Surrogate-model predictions for real and hypothetical materials (not first-principles results):

| formula | method | remark | electron Schottky barrier [eV] |
|---|---|---|---|
| V2AlC (0001) [P6_3/mmc] on top of Ca3PN (110) [Pm-3m] | ML-r2SCAN+rVV10 with HSE06 band edges | this method failed a lab check | 1.44 |
| C (0001) [P6_3/mmc] on top of Ca2PI (10-14) [R-3m] | ML-r2SCAN+rVV10 with HSE06 band edges | this method failed a lab check | 2.03 |
| Ag (111) [Fm-3m] on top of TmN (100) [Fm-3m] | ML-r2SCAN+rVV10 with HSE06 band edges | this method failed a lab check; 4f levels left out | -0.03 |
| TaSb2 (20-1) [C2/m] on top of Bi12SiO20 (100) [I23] | ML-r2SCAN+rVV10 with HSE06 band edges | this method failed a lab check | 1.04 |
| ScSb (100) [Fm-3m] on top of MgAl2O4 (110) [Fd-3m] | ML-r2SCAN+rVV10 with HSE06 band edges | this method failed a lab check | 2.89 |
| Au (100) [Fm-3m] on top of ThOSe (001) [P4/nmm] | ML-r2SCAN+rVV10 with HSE06 band edges | this method failed a lab check | -0.15 |
| NiS (02-21) [R3m] on top of GdVO4 (110) [I4_1/amd] | ML-r2SCAN+rVV10 with HSE06 band edges | this method failed a lab check; 4f levels left out | 0.77 |
| ZrSi2 (010) [Cmcm] on top of Si2N2O (010) [Cmc2_1] | ML-r2SCAN+rVV10 with HSE06 band edges | this method failed a lab check | 3.63 |
| Co2FeAl (100) [Fm-3m] on top of MgF2 (110) [P4_2/mnm] | ML-r2SCAN+rVV10 with HSE06 band edges | this method failed a lab check | 2.40 |
| P63/mmc Ti2AlC(0001) on Pm-3m CsPbCl3(110) | ML-r2SCAN+rVV10 with HSE06 band edges | this method failed a lab check | 0.76 |
| Cr3Si (100) [Pm-3n] on top of HfSiO4 (110) [I4_1/amd], lattice match 2 | ML-r2SCAN+rVV10 with HSE06 band edges | this method failed a lab check | 2.21 |
| P4/mmm PdHg(101) on R-3m B6As(01-12) | ML-r2SCAN+rVV10 with HSE06 band edges | this method failed a lab check | 1.71 |
| Im-3m Cs(100) on I41/a BaWO4(101) | ML-r2SCAN+rVV10 with HSE06 band edges | this method failed a lab check | 0.73 |
| I41/amd Sn(110) on R-3m CdCN2(11-20) | ML-r2SCAN+rVV10 with HSE06 band edges | this method failed a lab check | 2.09 |
| Pt6Si5 (001) [P2_1/m] on top of C (111) [Fd-3m], lattice match 3 | ML-r2SCAN+rVV10 with HSE06 band edges | this method failed a lab check | 4.39 |
| P6/mmm LaGa2(10-11) on Fm-3m SrO(100) | ML-r2SCAN+rVV10 with HSE06 band edges | this method failed a lab check | 1.37 |
| PrH2 (110) [Fm-3m] on top of AlSb (100) [F-43m], lattice match 2 | ML-r2SCAN+rVV10 with HSE06 band edges | this method failed a lab check; 4f levels left out | 0.68 |
| Pm-3m LuMg(110) on F-43m BAs(110) | ML-r2SCAN+rVV10 with HSE06 band edges | this method failed a lab check | 1.25 |
| Ba2Nb5O9 (001) [P4/mmm] on top of TiS3 (10-1) [P2_1/m] | ML-r2SCAN+rVV10 with HSE06 band edges | this method failed a lab check | 0.36 |
| NiSi2 (111) [Fm-3m] on top of La4Ti3O12 (0001) [R-3] | ML-r2SCAN+rVV10 with HSE06 band edges | this method failed a lab check | 0.39 |
| Fm-3m InTe(100) on I-42m Cu2ZnGeSe4(001) | ML-r2SCAN+rVV10 with HSE06 band edges | this method failed a lab check | 0.26 |
| LaPd3 (111) [Pm-3m] on top of ZrO2 (111) [Fm-3m] | ML-r2SCAN+rVV10 with HSE06 band edges | this method failed a lab check | 1.13 |
| TaN (10-11) [P-6m2] on top of PbZrO3 (100) [Pbam] | ML-r2SCAN+rVV10 with HSE06 band edges | this method failed a lab check | 1.36 |
| Ti (10-11) [P6_3/mmc] on top of MgAl2O4 (110) [Fd-3m] | ML-r2SCAN+rVV10 with HSE06 band edges | this method failed a lab check | 2.53 |